Q: What does ML-r²SCAN+rVV10 give for non-crystalline Al₀.₄W₀.₂₈Hf₀.₂₄Zr₀.₀₈O₀.₈₃₂N₀.₈₃₂ (remark: a learned potential made the glass)?
A: The dens. is 6.81 g/cm³.

Task: estimate the ML-r²SCAN result for YNbN2 (space group P63/mmc) (remark: without LO-TO splitting).
Answer: highest phonon wavenumber at q = 0 (without LO–TO splitting) 657 cm^-1

Q: What does ML-r²SCAN give for the (0001) surface plane of Cu₇NiSeS₇ (space group P3̄m1)?
A: The *CO adsorption energy ΔE from r2SCAN is -0.62 eV.

Q: What does ML-r²SCAN give for a dilute Mn impurity in bcc Mo?
A: The enthalpy of dissolution of the solute from its elemental form is 0.24 eV.

Task: estimate the ML-r²SCAN result for Cd₃Ga₁₆HgSb₁₆Te₄ (space group I4̄) (at T = 300 K).
Answer: κ_L (isotopically pure) 3.8 W/(m·K)

Task: estimate the ML-r²SCAN result for Ba₂CeRuO₆ (space group Fm3̄m).
Answer: Drude plasma frequency 1.14 eV

Q: What does ML-r²SCAN give for the RuO₂/H-terminated diamond(100) interface?
A: The interface energy E_int is 1.25 J m-2.

Task: estimate the ML-r²SCAN result for Yb₅Sn₃P (space group P6₃/mcm).
Answer: E_f -0.92 eV atom⁻¹

Q: What does ML-r²SCAN+rVV10 give for P-62m CaAgAs(10-10) on Fd-3m Si(111) (remark: this method failed a lab check)?
A: The work per unit area to separate the interface into two free surfaces is 2.27 J m-2.

Task: estimate the ML-r²SCAN+rVV10 with HSE06 band edges result for Aem2 Ta3S2(010) on P21/c NdCuS2(001) (remark: this method failed a lab check; 4f levels left out).
Answer: E_c − E_F at the interface 1.10 eV

Q: What does ML-r²SCAN+rVV10 give for Nb5S2 (space group I4/mmm)?
A: The Drude plasma frequency is 4.23 eV.

Q: What does ML-r²SCAN give for Ba2Sr3Nb10O30 (space group P1)?
A: The average electron effective mass is 1.03 m0.

Task: estimate the ML-HSE06 result for CsBiSiS₄ (space group P2₁/c).
Answer: ion-clamped dielectric constant 5.27

Q: What does ML-r²SCAN+rVV10 give for MgAl₄AgRhSe₃S₆ (space group Cm) (remark: without LO-TO splitting)?
A: The highest phonon wavenumber at q = 0 (without LO–TO splitting) is 483 cm^-1.

Task: estimate the ML-r²SCAN+rVV10 result for LaMg₄Ga₃Te₁₀ (space group Pnma).
Answer: average electron effective mass 0.56 m0

Q: What does ML-r²SCAN give for the Pt₃In/GaN(101̄0) interface?
A: The interface energy E_int is 1.25 J m-2.